{"formula": "B-type pentoxide-structured Nb2O5(110)–CuZn(110) interface", "xc": "ML-r2SCAN+rVV10 with HSE06 band edges", "electron barrier [eV]": 0.95}
{"formula": "Sr7Zn7SnTe9O13", "sg": "Pmc21, No. 26", "case": "temp. 300 K", "xc": "ML-r2SCAN", "isotopically pure lattice thermal conductivity [W/(m K)]": 1.24}